Surrogate-model predictions for materials that may not exist (not first-principles results)

crystal  space group  system  method  remark  result
Ti$_2$MoN$_3$  R$\bar{3}$m  neutral N monovacancy ($\mathrm{V_{N}}$), N-rich limit  ML-DFT-r2SCAN  -  formation energy 1.0 eV
LiBiCl$_4$  P2/c  (11$\bar{1}$) facet  ML-DFT-r2SCAN  -  surface energy 0.1 J/m2
Pd$_3$O$_8$  R$\bar{3}$  -  ML-r²SCAN+rVV10  -  predicted band gap 0.0 eV
amorphous 36.6In$_2$O$_3$–26Ga$_2$O$_3$–37.4SnO$_2$ (mol%)  -  -  ML-DFT-r2SCAN  a learned potential made the glass  static dielectric constant 15
MgBeSi2Sb4  I-4  -  ML-DFT-r2SCAN  -  static dielectric constant 13
a-Si$_{0.8}$Ga$_{0.2}$O$_{1.38}$N$_{0.35}$/Ga$_2$AsP interface  -  -  ML-r²SCAN with hybrid band edges  a learned potential made the glass; this method failed a lab check  electron barrier 2.3 eV
Y3ScO6  Cmc21  Mg on Sc's site, in the growth that favours it most  ML-r²SCAN with HSE06 band edges  further charges may be stable  formation energy with Fermi level in mid gap -0.5 eV
Rb$_3$Nb(O$_2$)$_4$  I$\bar{4}$2m  -  ML-DFT-r2SCAN  -  electron effective mass 3 m_e
In0.125Ga0.875As/In0.4375Al0.5625As on InP(001)  -  -  ML-HSE06 with spin–orbit coupling  this method failed a lab check  electron barrier from the first layer into the second 0.5 eV
Ba2Ru2P2N  C2/m  -  ML-DFT-PBEsol  -  bulk modulus 87 GPa
Yb/ZnO(000$\bar{1}$) Schottky contact  -  -  ML-DFT-r2SCAN  -  interface energy -7.0 J/m²
junction between Ca$_x$Pb$_{1-x}$HfO$_3$ (x = 0.5) and Sr$_x$Pb$_{1-x}$HfO$_3$ (x = 0.5) (substrate: LaScO$_3$(001))  -  -  an ML model of a dielectric-dependent hybrid with spin–orbit coupling  this method failed a lab check  hole barrier from the first layer into the second 0.2 eV